Values estimated by a neural network (not simulated directly):

formula & symmetry & method & remark & result \\
\hline
CdMn2(PO4)3 & P-1 & ML-r²SCAN+U & without LO-TO splitting & top optical phonon 1195 cm-1 \\
amorphous La0.68Si0.32OxNy (N/(N+O) = 0.21) & - & an ML model of a learned potential & - & density 5.38 g/cm³ \\
Rh2Ge on c-BN(110) & - & ML-r²SCAN & - & interface energy 3.80 J/m² \\
amorphous Sb27Sn42Te31 & - & ML-r²SCAN+rVV10 & a learned potential made the glass & density 6.10 g/cm³ \\